{"compound": "cubic InAl3P4", "space_group": "P-43m, #215", "system": "phosphorus vacancy (V_P)", "method": "ML-r2SCAN with HSE06 band edges", "remark": "further charges may be stable", "transition level above valence band (0/-1) [eV]": 1.7}
{"compound": "orthorhombic BaMg2Si2O7", "space_group": "Cmcm, #63", "system": "nickel-on-magnesium substitution (Ni_Mg)", "method": "ML-HSE", "remark": "further charges may be stable", "transition level above valence band (0/-1) [eV]": 5.0}
{"compound": "Al2Si4O11", "space_group": "P-1", "system": "N on O's site", "method": "ML-r2SCAN+rVV10 with HSE06 band edges", "remark": "further charges may be stable", "transition level above valence band (0/-1) [eV]": 2.4}
{"compound": "K2InGaSn4", "space_group": "P212121", "system": "Sn vacancy", "method": "ML-HSE", "remark": "further charges may be stable", "transition level above valence band (0/-1) [eV]": 0.4}
{"compound": "orthorhombic YCsS2", "space_group": "P212121, #19", "system": "nitrogen-on-sulfur substitution (N_S)", "method": "ML-HSE", "remark": "further charges may be stable", "transition level above valence band (0/-1) [eV]": 1.1}
{"compound": "monoclinic HfSnSi2O7", "space_group": "C2, #5", "system": "manganese-on-hafnium substitution (Mn_Hf)", "method": "ML-r2SCAN with HSE06 band edges", "remark": "further charges may be stable", "transition level above valence band (0/-1) [eV]": 1.1}
{"compound": "monoclinic GeTaO4", "space_group": "P21/m, #11", "system": "nitrogen-on-oxygen substitution (N_O)", "method": "ML-r2SCAN with HSE06 band edges", "remark": "further charges may be stable", "transition level above valence band (0/-1) [eV]": 1.3}
{"compound": "orthorhombic Ca2ZnO3", "space_group": "Cmc21, #36", "system": "nitrogen-on-oxygen substitution (N_O)", "method": "ML-HSE", "remark": "further charges may be stable", "transition level above valence band (0/-1) [eV]": 2.1}